Fm-3m NaCl(100) on R-3c Al2O3(01-12) by ML-r2SCAN+rVV10 with HSE06 band edges => ΔEv (NaCl relative to Al2O3) -0.39 eV